Surrogate-model predictions

compound	functional	remark	ideal work of separation [J m-2]
LaCu$_2$(10$\bar{1}$0) [P6/mmm]/BaF$_2$(110) [Fm$\bar{3}$m] junction	surrogate r2SCAN+rVV10	this method failed a lab check: work of separation	0.94
HoHg(111) [Pm$\bar{3}$m]/ZnTe(100) [F$\bar{4}$3m] junction	surrogate r2SCAN+rVV10	this method failed a lab check: work of separation	1.9
P63/mmc Ru(10-10) on Pbcn W2C(101)	surrogate r2SCAN+rVV10	-	5.17
InGaSb$_2$(100) [P$\bar{4}$m2] [zincblende (110)]/LuVO$_4$(100) [I4$_1$/amd] junction	surrogate r2SCAN+rVV10	-	0.59
Mo$_2$C(010) [Pbcn]/Ag(110) [Fm$\bar{3}$m] junction	surrogate r2SCAN+rVV10	-	2.57
TmAu(110) [Pm$\bar{3}$m]/Sr$_4$As$_2$O(101) [I4/mmm] junction	surrogate r2SCAN+rVV10	this method failed a lab check: work of separation	1.23
NiMnSb(100) [F$\bar{4}$3m]/CdSe(10$\bar{1}$0) [P6$_3$mc] junction	surrogate r2SCAN+rVV10	this method failed a lab check: work of separation	1.4
LuS(100) [Fm$\bar{3}$m]/PdGa(100) [P2$_1$3] junction	surrogate r2SCAN+rVV10	-	1.78
Cr(100) [Im$\bar{3}$m]/KCl(100) [Fm$\bar{3}$m] junction	surrogate r2SCAN+rVV10	this method failed a lab check: work of separation	0.33
Re(10$\bar{1}$0) [P6$_3$/mmc]/HfSi$_2$(001) [Cmcm] junction	surrogate r2SCAN+rVV10	-	3.96
Nb$_4$N$_5$(100) [I4/m]/MoTe$_2$(001) [P2$_1$/m] junction	surrogate r2SCAN+rVV10	-	0.9
DyH$_2$(111) [Fm$\bar{3}$m]/TiTe$_2$(0001) [P$\bar{3}$m1] junction	surrogate r2SCAN+rVV10	-	1.37
Li(110) bonded to VB(111) (CrB type)	surrogate r2SCAN+rVV10	this method has passed no lab check, and failed one on pairs that react	2.18
Sc(0001) on Al-ended Ta2AlC(0001) (211 MAX structure)	surrogate r2SCAN+rVV10	this method has passed no lab check, and failed one on pairs that react	3.11
Fe(110) [Im$\bar{3}$m]/AlSb(110) [F$\bar{4}$3m] junction	surrogate r2SCAN+rVV10	this method failed a lab check: work of separation	2.25
Re(0001) [P6$_3$/mmc]/BaS(100) [Fm$\bar{3}$m] junction	surrogate r2SCAN+rVV10	this method failed a lab check: work of separation	1.27
Pm-3n V3Si(100) on C2/c LaNbO4(110)	surrogate r2SCAN+rVV10	this method failed a lab check: work of separation	1.62
Cu$_3$Au(110) [Pm$\bar{3}$m]/InSb(110) [F$\bar{4}$3m] junction	surrogate r2SCAN+rVV10	this method failed a lab check: work of separation	1.73
Bi(0001) on TaC(110) (rock salt structure)	surrogate r2SCAN+rVV10	this method has passed no lab check, and failed one on pairs that react	1.51
NiSi(001) [Pnma]/SrO(100) [Fm$\bar{3}$m] junction	surrogate r2SCAN+rVV10	this method failed a lab check: work of separation	1.25
MoB(001) [I4$_1$/amd]/AlB$_2$(10$\bar{1}$2) [P6/mmm] junction	surrogate r2SCAN+rVV10	-	3.73
Fd-3m MgAl2O4(110) on Pnma LaInO3(001)	surrogate r2SCAN+rVV10	-	2.53
Cs$_2$O(10$\bar{1}$4) [R$\bar{3}$m]/SrZnO$_2$(001) [Pnma] junction	surrogate r2SCAN+rVV10	-	0.84
Ti(10$\bar{1}$0) [P6$_3$/mmc]/Ta$_2$N(11$\bar{2}$$\bar{1}$) [P$\bar{3}$1m] junction	surrogate r2SCAN+rVV10	-	4.8